Rough figures, taken from calculations and perturbed at random

Task: estimate the approximate DFT-HSE06 result for In on Hf's site next to Y on Hf's site in monoclinic HfO2 [P21/c].
Answer: binding energy (positive if they attract) (In_Hf(-1) + Y_Hf(-1) → In_Hf–Y_Hf(-2)) -0.52 eV

Q: What does approximate DFT-HSE06 give for a defect pair of substitutional Li on the Zn site and a H interstitial in zinc monoxide (remark: a level of Li_Zn(0) may be missing; Li_Zn probably holds its hole too weakly here)?
A: The binding energy (positive if they attract) (between neutral defects) is 3.52 eV.

Q: What does approximate DFT-HSE06 give for Al on La's site next to Zr on La's site in hexagonal La2O3 [P-3m1]?
A: The binding energy (positive if they attract) (Fermi level at mid-gap) is 0.41 eV.

Q: What does approximate DFT-r2SCAN give for S diffusing interstitially in disilicon dinitride oxide [Cmc21] (orthorhombic, neutral)?
A: The migration barrier (along [0 0 1]) is 0.96 eV.

Task: estimate the approximate DFT-HSE06 result for a defect pair of substitutional Zn on the Ga site and substitutional Zr on the Ga site in beta-gallium sesquioxide.
Answer: transition level above valence band (+1/0) 0.58 eV

Q: What does approximate DFT-HSE06 give for Si on Al's site next to Y on Al's site in wurtzite AlN [P63mc]?
A: The binding energy (positive if they attract) (between neutral defects) is 0.4 eV.

Task: estimate the approximate DFT-HSE06 result for a defect pair of substitutional Ti on the Mg site and an O vacancy in magnesium monoxide.
Answer: transition level below conduction band (0/-1) 0.24 eV

Q: What does approximate DFT-HSE06 give for a defect pair of substitutional P on the S site and substitutional Ta on the Mo site in 2H-moly disulfide [P63/mmc]?
A: The binding energy (positive if they attract) (P_S(-1) + Ta_Mo(-1) + 2 h⁺ → P_S–Ta_Mo(0)) is -0.6 eV.

Q: What does approximate DFT-HSE06 give for In on Ga's site next to interstitial Li in zinc-blende GaAs [F-43m]?
A: The binding energy (positive if they attract) (between neutral defects) is 0.02 eV.

Q: What does approximate DFT-HSE06 give for a defect pair of substitutional Bi and substitutional P in germanium?
A: The binding energy (positive if they attract) (Bi_Ge(+1) + P_Ge(+1) → Bi_Ge–P_Ge(+2)) is -0.53 eV.

Q: What does approximate DFT-HSE06 give for a defect pair of substitutional Be on the Si site and substitutional Be on the Si site in 4H-carborundum [P63mc] (remark: Be_Si–Be_Si(0) may not be converged; Be_Si–Be_Si can rearrange into a lower defect)?
A: The binding energy (positive if they attract) (Fermi level at the valence band's top) is 0.46 eV.

Task: estimate the approximate DFT-HSE06 result for a defect pair of substitutional C on the Ga site and substitutional Li on the Ga site in gallium mononitride.
Answer: transition level below conduction band (+1/0) 2.65 eV

Q: What does approximate DFT-HSE06 give for a defect pair of substitutional Al on the Zr site and substitutional Si on the Hf site in hafnium zirconate [Pc] (chemically ordered alloy) (remark: some electrons of Al_Zr–Si_Hf(-3) may be the host's own; some electrons of Si_Hf(-2) may be the host's own)?
A: The binding energy (positive if they attract) (Al_Zr(-1) + Si_Hf(-2) → Al_Zr–Si_Hf(-3)) is 0.24 eV.

Task: estimate the approximate DFT-HSE06 result for Sn on Si's site next to interstitial Li in alpha-quartz SiO2 [P3221].
Answer: transition level above valence band (+1/0) 4.23 eV

Task: estimate the approximate DFT-HSE06 result for Au on Si's site next to interstitial Fe in diamond cubic Si [Fd-3m].
Answer: binding energy (positive if they attract) (Au_Si(-1) + Fe_i(0) → Au_Si–Fe_i(-1)) 0.89 eV

Task: estimate the approximate DFT-HSE06 result for a defect pair of substitutional C on the N site and substitutional Ti on the Si site in beta-trisilicon tetranitride [P63/m].
Answer: binding energy (positive if they attract) (Fermi level at mid-gap) 0.11 eV

Q: What does approximate DFT-r2SCAN give for F diffusing interstitially in zirconium(IV) oxide [P21/c] (monoclinic, +1 charge state) (remark: The r2SCAN search in 96 sites also met a path whose top is at only about 1.8 eV; The lowest form's or the saddle's largest moves, in the smaller cell and then in HSE06, add up to over 0.8 Å, so HSE06's value is less sure; At the highest saddle the closed shell isn't the lowest electronic state; If the spin changes on the way, to 2 unpaired electrons, the barrier in r2SCAN could be as low as 1.91 eV)?
A: The migration barrier (within the (1 0 0) plane) is 2.38 eV.

Q: What does approximate DFT-HSE06 give for a defect pair of substitutional F on the O site and substitutional N on the O site in α-tin(II) oxide?
A: The binding energy (positive if they attract) (between neutral defects) is 0.37 eV.

Task: estimate the approximate DFT-HSE06 result for a defect pair of substitutional Al on the Ga site and substitutional Mg on the Zn site in indium gallium zinc oxide [P2/m] (chemically ordered alloy).
Answer: binding energy (positive if they attract) (Al_Ga(0) + Mg_Zn(0) → Al_Ga–Mg_Zn(0)) -0.07 eV

Task: estimate the approximate DFT-HSE06 result for C on As's site next to a vacancy of Al in zinc-blende AlAs [F-43m] (remark: C_As–v_Al can rearrange into a lower defect).
Answer: transition level above valence band (-1/-2) 1.32 eV

Task: estimate the approximate DFT-HSE06 result for a defect pair of substitutional Ga on the Sn site and substitutional N on the O site in tetragonal rutile tin(IV) oxide (remark: Ga_Sn–N_O(+3) has rearranged away from the named sites).
Answer: transition level above valence band (+3/-1) 1.92 eV

Task: estimate the approximate DFT-r2SCAN result for migration of the Be(Al)–V(Al) pair in aluminum(III) oxide [C2/m] (θ-phase, -4 charge state) (remark: The guest and the vacancy have formal charges of one sign, so they may repel, and be kept together only by the definition).
Answer: migration barrier (along [0 1 0]) 2.11 eV

Task: estimate the approximate DFT-HSE06 result for a defect pair of substitutional Cl on the O site and an O vacancy in red copper oxide [Pn-3m].
Answer: binding energy (positive if they attract) (Cl_O(+1) + v_O(0) → Cl_O–v_O(+1)) 0.78 eV

Task: estimate the approximate DFT-HSE06 result for As on Si's site next to Sb on Si's site in zinc-blende SiGe [F-43m] (an ordered alloy).
Answer: transition level above valence band (+2/+1) 0.96 eV

Q: What does approximate DFT-HSE06 give for La on Sr's site next to Sc on Ti's site in tetragonal SrTiO3 [I4/mcm] (remark: sensitive to the host's soft mode; the perfect host can distort, which the reference lacks)?
A: The binding energy (positive if they attract) (Fermi level at mid-gap) is -0.47 eV.

Task: estimate the approximate DFT-HSE06 result for Si on Sc's site next to a vacancy of Sc in cubic Sc2O3 [Ia-3].
Answer: binding energy (positive if they attract) (Si_Sc(+1) + v_Sc(-3) → Si_Sc–v_Sc(-2)) 1.04 eV

Q: What does approximate DFT-HSE06 give for a defect pair of substitutional Mo on the In site and a H interstitial in bixbyite diindium trioxide [Ia-3]?
A: The binding energy (positive if they attract) (Fermi level at the conduction band's bottom) is -0.25 eV.

Q: What does approximate DFT-HSE06 give for a defect pair of substitutional F on the O site and an O vacancy in α-quartz germanium(IV) oxide?
A: The binding energy (positive if they attract) (F_O(-1) + v_O(0) → F_O–v_O(-1)) is 0.81 eV.

Task: estimate the approximate DFT-HSE06 result for Be on C's site next to N on C's site in C [Fd-3m].
Answer: binding energy (positive if they attract) (Be_C(-2) + N_C(+1) → Be_C–N_C(-1)) 4.16 eV

Q: What does approximate DFT-HSE06 give for a defect pair of substitutional Ag on the Zn site and a Zn vacancy in zincblende zinc monosulfide [F-43m] (remark: Ag_Zn–v_Zn can rearrange into a lower defect)?
A: The binding energy (positive if they attract) (Ag_Zn(-1) + v_Zn(0) → Ag_Zn–v_Zn(-1)) is 0.9 eV.

Task: estimate the approximate DFT-HSE06 result for a defect pair of substitutional Ag on the Cd site and a H interstitial in cadmium(II) telluride.
Answer: binding energy (positive if they attract) (between neutral defects) 2.39 eV

Q: What does approximate DFT-HSE06 give for Zn diffusing interstitially in gallium monophosphide (neutral)?
A: The migration barrier (in all three dimensions) is 1.43 eV.